Task: estimate the ML-r²SCAN result for intermetallic Sc5ZnAl4 [P4/mmm, #123].
Answer: lowest volume plasmon energy E_p 14 eV

Q: What does ML-r²SCAN give for intermetallic La4NiGa12 [Im-3m, #229]?
A: The Poisson ratio (ν) is 0.22.

Task: estimate the ML-r2SCAN+rVV10 result for GeAs2Se4 [C2/m, #12].
Answer: v_l 3.4 km/s

Task: estimate the ML-r²SCAN result for Y2Pt4In3Si (yttrium platinum indium silicide) [P-4m2, #115].
Answer: Im ε_inter at ħω = 2 eV 14

Task: estimate the ML-r²SCAN result for intermetallic Ca5Ga4 [C2/m, #12].
Answer: lowest volume plasmon energy E_p 12 eV

Q: What does ML-r²SCAN give for Sr2CaSiGeO7 [P2_12_12_1, #19]?
A: The vibrational free energy F_vib at T = 50 K is 69 meV per atom.

Q: What does ML-r2SCAN+rVV10 shifted to the HSE06 gap give for CsKIn2Br8 (cesium potassium indium bromide) [R-3, #148]?
A: The long-wavelength Δn is 0.012.

Q: What does ML-r2SCAN+U give for HfTiO4 [P2/c] (at 300 K)?
A: The frequency ω at which the normalized cumulative κ_L reaches 50% is 78 1/cm.

Task: estimate the ML-r²SCAN result for Mg3Nb24Cr5Fe [I4/mmm].
Answer: reflectivity at the dip 55 %

Task: estimate the ML-r²SCAN result for intermetallic Zr2Cd3Rh [R-3m, #166].
Answer: reflectance at 650 nm 57 %

Task: estimate the ML-r²SCAN result for intermetallic Y2AuPt4Ga3 [P1, #1].
Answer: maximum plasma frequency 4.2 eV

Task: estimate the ML-r2SCAN+rVV10 result for MgGeSe [Cmme].
Answer: atomisation energy per atom 3.6 eV per atom